A fitted model's guesses for possibly hypothetical materials (not simulated directly):

## tetragonal Ir2ZrAl (#123)
ML-r²SCAN results
plasma frequency ωp: 5.84 eV

## hexagonal Y5CuBi3 (#189)
ML-r²SCAN+rVV10 results
plasma frequency ωp: 2.36 eV